* Pd4W (space group I4/m), (120) facet: ML-r2SCAN meta-GGA WF 4.62 eV
* NbAs(101) (I41md) on a MgSe(100) (Fm-3m) substrate: ML-r2SCAN+rVV10 with HSE06 band edges (remark: this method failed a lab check) electron Schottky barrier 0.53 eV
* BeNi3Si4Y2 (space group P-4m2): ML-r2SCAN meta-GGA bulk modulus K 141 GPa
* CuC4ONH7F (space group C2/m), (110) facet, from the bulk band edges: ML-HSE06 hybrid DFT ionization energy 6.32 eV
* Ga2RuY (space group Pnma): ML-r2SCAN meta-GGA estimated bandgap 0.00 eV
* Nb3Rh/SiGe(110) Schottky junction: ML-r2SCAN meta-GGA energy per unit interface area 0.21 J/m2
* CdCu2HfSe4 (space group P-42m): ML-HSE06 hybrid DFT estimated bandgap 2.23 eV
* a-Mo51P18Ge24Nb7: ML-r2SCAN meta-GGA (remark: a learned potential made the glass) energy of formation -0.10 eV/atom
* Cu2HgGeSeS3 (space group Cm), N on Se's site, in the growth that favours it most: ML-r2SCAN with HSE06 band edges (remark: further charges may be stable) ΔH_f (E_F = E_VBM + E_g/2) 2.89 eV
* AgRbTe3U (space group Cmcm): ML-r2SCAN+rVV10 CBM effective mass 3.6 m_0
* a-Si0.86Mg0.08Y0.06O1.005N0.59: ML-r2SCAN meta-GGA (remark: a learned potential made the glass) ΔE_f -2.18 eV/atom
* Cl solute in W at 500 K: ML-r2SCAN meta-GGA grain-boundary segregation free energy ΔG_seg -2.81 eV
* magnesium cobalt sulfide (space group Fd-3m): ML-r2SCAN and HSE06 static ε_r 10.2
* Ba7Co15F46K (space group Pmn21), (110) facet, from the bulk band edges: ML-r2SCAN+U ionization energy 5.89 eV
* PbTi0.25Ge0.75O3/PbHf0.25Ge0.75O3 grown on SrTiO3(001): an ML model of a dielectric-dependent hybrid + spin-orbit coupling (remark: this method failed a lab check) conduction band offset of PbHf0.25Ge0.75O3 with respect to PbTi0.25Ge0.75O3 0.33 eV
* Ca3NaO6Os (space group R-3c), neutral missing oxygen atom, O-rich: ML-r2SCAN meta-GGA defect formation energy 4.89 eV
* Mo6Se (space group C2/c), (20-1) facet: ML-r2SCAN meta-GGA WF 4.18 eV
* K2O7Te2 (space group Imma): ML-r2SCAN meta-GGA high-frequency dielectric constant 3.53
* AlInZn (space group P-6m2): ML-r2SCAN meta-GGA plasma frequency ω_p 9.32 eV
* SnGe3S4 (space group Pmn21), (110) surface, from the bulk band edges: ML-HSE06 hybrid DFT ionization energy 5.25 eV
* TiTe2/1L-HfS2: ML-r2SCAN+rVV10 with HSE06 band edges (remark: this method failed a lab check) electron Schottky barrier 0.29 eV
* BaGe2Pt2 (space group Cmcm): ML-r2SCAN meta-GGA shear modulus 27.4 GPa
* YRh6As4 (space group P-6m2), As migration by the vacancy mechanism, path: the easiest: ML-r2SCAN on a learned potential's paths barrier height for migration 1.65 eV
* F19Sr4Zn6 (space group I23), (111) facet: ML-r2SCAN+rVV10 WF 3.67 eV
* HfZr2O (space group Pnna), (100) surface: ML-RPBE E_ad of H using RPBE -1.05 eV
* Ca3Cu2Si3 (space group Cmcm), (101) surface: ML-r2SCAN meta-GGA WF 2.99 eV
* Y4Rh2Zn5 (space group P2/m), (110) surface: ML-r2SCAN meta-GGA WF 3.50 eV
* gallium orthotantalate (space group P2/c), aluminum substitutional on gallium: ML-DD-RSH-CAM (remark: further charges may be stable) donor level (+/0) above E_v 1.41 eV
* La6N8U (space group Fm-3m), uranium vacancy (v_U) diffusion, ion charge: 2, path: the easiest: ML-HSE06 on a learned potential's paths barrier height for migration 3.02 eV
* K3AgCu2F9 (space group P-3m1), (10-10) surface: ML-r2SCAN meta-GGA surface energy σ 0.43 J/m2
* MnPd2Pt (space group Fm-3m), (211) facet: ML-r2SCAN meta-GGA WF 4.64 eV
* crystalline W3Pt on a-Al2O3: ML-r2SCAN meta-GGA (remark: a learned potential made the glass) unrelaxed work of separation 2.54 J/m2